amorphous aluminum hafnium zirconium oxide (Al₀.₈₁Hf₀.₁₃Zr₀.₀₆O₁.₅₉₅)
functional: ML-r2SCAN
remark: a learned potential made the glass
static dielectric constant: 10.8

amorphous aluminum zirconium silicon oxide (Zr/(Al+Zr+Si) = 0.33, Si/(Al+Zr+Si) = 0.26)
functional: ML-r2SCAN
remark: a learned potential made the glass
static dielectric constant: 10.9

amorphous Se-Al-Si-Sb (29 at.% Al, 23 at.% Si and 4 at.% Sb, balance Se)
functional: ML-r2SCAN
remark: a learned potential made the glass
static dielectric constant: 10.2

amorphous SiB₀.₃₅₆N₀.₈₆₇ (ρ = 2.233 g/cm³)
functional: ML-r2SCAN
remark: a learned potential made the glass
static dielectric constant: 10.2